Approximate values: calculated results with some random noise added.

Approximate DFT-HSE06 | the (V_Al + N_O) complex in rhombohedral lanthanum aluminate (#167) | metastable (-1/-2) thermodynamic transition level below the conduction band edge | about 2.51 eV
With approximate DFT-HSE06, the pair binding energy for EF at midgap (positive = bound) for the (P_N + Li_Ga) complex in gallium nitride (remark: Li_Ga–P_N can rearrange into a lower defect) is about 0.81 eV.
The value we adopt for the approximate DFT-r2SCAN metastable (+1/0) thermodynamic transition level above the valence band edge of the (Ga_i + Ca_Ga) complex in beta-gallium oxide (#12) is 2.76 eV.
Property: shift of the VBO and CBO (In0.5Al0.5P − In0.5Ga0.5P); system: B in place of Al, Ga or In at the interface of In0.5Al0.5P on In0.5Ga0.5P(001) (1.55×10¹⁴ per cm²); approximate DFT-r2SCAN value: about 0.0 eV.
With the approximate r2SCAN+rVV10 with HSE06 band edges functional, the valence-band edge of TeO2 above that of WSSe for 1L-WSSe/1L-tellurium dioxide (remark: this method failed a lab check: barrier for holes) works out to -1.36 eV.
The approximate DFT-r2SCAN result for the segregation energy per point defect of the Σ = 11 (332) boundary in iridium with chlorine segregated to both the large-volume and the small-volume substitutional site is -2.29 eV.
Density functional theory with approximate DFT-r2SCAN puts the segregation energy relative to bulk silicon for an interstitial bromine impurity at the film-substrate interface of Si0.75Ge0.25 on Si(001) (0.84×10¹⁴ cm⁻²) (remark: the alloy is an ordered stand-in) at -0.09 eV.
Applied to Sn in a void of the film (site 1, with 4 Ti and 5 Si as neighbours) at a contact of amorphous Ti0.50Si0.50 on Si, sample 23, approximate HSE06 + spin-orbit coupling gives the ΔSBH for electrons as about -0.4 eV.
